Learned estimates of DFT results for possibly hypothetical materials

[ML-r2SCAN] intermetallic Sr3IrPt2Ga3 (space group P21/c): absorption of a small sphere in water (400 to 700 nm) = 23.0 μm²/μm³
[ML-r2SCAN] lanthanum copper manganese germanide (LaCuMnGe2) (space group P4/nmm): absorption of a small sphere in water (400 to 700 nm) = 14.2 μm²/μm³
[ML-r2SCAN] yttrium thorium boride (YThB4) (space group Immm): absorption of a small sphere in water (400 to 700 nm) = 14.5 μm²/μm³
[ML-r2SCAN] Zr2MgAg3 (space group Fmmm): absorption of a small sphere in water (400 to 700 nm) = 19.0 μm²/μm³